Ti3InN(100) (Pm-3m)/TiO2(100) (P4_2/mnm) stack
functional: ML-r2SCAN+rVV10
remark: this method failed a lab check
interface separation energy: 2.51 J/m^2

Ba2BiInS5 (Cmc2_1), Mg substituting for In
functional: ML-HSE06
remark: further charges may be stable
acceptor ionization energy (0/-): 0.15 eV

TiMn2 (Fd-3m), Ti and Mn on each other's sites, charge: 0
functional: ML-r²SCAN
energy cost of swapping two nearby atoms: 0.80 eV

Pd2SeTa3 (P4/nmm)
functional: ML-r²SCAN
plasma energy: 3.51 eV

Ho2NaO2Sn(0001) surface (P-3m1)
functional: ML-r²SCAN
WF: 2.61 eV

amorphous Fe43Ta33Ti9W15
functional: ML-r²SCAN
remark: a learned potential made the glass
density: 13.03 g cm⁻³

non-crystalline Al19Sb6Te11S64 (at.%)
functional: ML-r2SCAN+D3
remark: a learned potential made the glass
estimated electronic band gap ignoring tail states: 1.44 eV

Ge3P4Pd4Ru6Ti3(1 0 4) surface (Amm2)
functional: ML-r²SCAN
WF: 4.62 eV

Ca2Se4Sn (Cmmm)
functional: ML-r2SCAN+rVV10
estimated band gap: 0.79 eV

SrGeO3/CaHfO3 on BaZrO3(001)
functional: an ML model of a dielectric-dependent hybrid + SOC
remark: this method failed a lab check
VBM of SrGeO3 relative to CaHfO3: 0.69 eV

β-Al1.25In0.25Ga0.5O3/β-Al0.75In0.25GaO3 on β-Al0.75Ga1.25O3(001)
functional: an ML model of a dielectric-dependent hybrid + SOC
remark: this method failed a lab check
CBM of β-Al0.75In0.25GaO3 relative to β-Al1.25In0.25Ga0.5O3: -0.23 eV

film of ZrNi2Ga on c-BN(110)
functional: ML-r²SCAN
interfacial energy: 3.25 J/m^2

GeInO6Sb (P321), diffusion of interstitial In, ion charge: 2, path: the easiest
functional: ML-HSE06 on a learned potential's paths
diffusion barrier: 1.30 eV

CaAuIn2 (I4/mmm)
functional: ML-r2SCAN+rVV10
bulk elastic modulus: 60 GPa

Se3Zr (P2_1/m), N substituting for Se
functional: ML-HSE06
remark: further charges may be stable
(+/0) level relative to the valence band maximum: 0.01 eV

Mg3SeS2 (Cc), (010) surface, from the bulk band edges
functional: ML-HSE06
VBM depth below vacuum: 7.03 eV

Bi2MoO6(100) (Pca2_1) on top of GaN(110) (F-43m)
functional: ML-r2SCAN+rVV10 with HSE06 band edges
VBM of Bi2MoO6 relative to GaN: -0.90 eV

Ta2N(10-10) (P-31m) deposited on NdRhO3(011) (Pnma)
functional: ML-r2SCAN+rVV10 with HSE06 band edges
remark: this method failed a lab check; 4f levels left out
n-type SBH: 0.72 eV

CdHoRbTe3 (Cmcm), Cd antisite on the Rb site, at the chemical potential limit most favorable to the defect
functional: ML-r2SCAN+rVV10 with HSE06 band edges
remark: further charges may be stable
defect formation enthalpy with the Fermi energy at midgap: 1.17 eV

Ba11Si4O18Se (I4/mmm)
functional: ML-r²SCAN
conduction-band effective mass: 1.04 m₀

F3GaLiO8PV2 (C2/c), F vacancy
functional: ML-HSE06
remark: further charges may be stable
acceptor ionization energy (0/-): 3.89 eV

Pd2SrWY2Zn6 (Pmmn)
functional: ML-r²SCAN
bulk elastic modulus: 79 GPa

PrCuS2(001) (P2_1/c)/HfSe3(001) (P2_1/m) stack
functional: ML-r2SCAN+rVV10
remark: this method failed a lab check
interface separation energy: 0.34 J/m^2

amorphous Si15S74Se11
functional: ML-r²SCAN
remark: a learned potential made the glass
static k value: 4.79